{"formula": "ZrS (001) contact on CuScO2 (11-20)", "xc": "ML-r2SCAN+rVV10 with HSE06 band edges", "remark": "this method failed a lab check", "barrier height Φ_Bn [eV]": 1.42}